Estimates, from a fitted model

# ML-estimated band gap [eV]
Tb4GaSbSe9 1.51
CdK2H4 4.14
Gd3BO6 5.64
Na3As0.85Bi0.15S3 2.53
SnCdNa2O4 3.47
BiSbCu6S4Se3 0.62
Nb0.5Ru0.5O2 0.92
CoSi3Bi3 0.34
Ca3.4Tb0.6Bi3 0.28
K1.175Rb0.075Bi7.25Pb3.5Se15 0.47
NaSmAs2O6 4.25
V0.85Ta0.15N2H 1.89
AlBiSrTe4 0.81
SnNa2CaO4 4.48
RbBaH3 4.33
monoclinic Sb0.2Nb0.8OI3 (C2) 1.05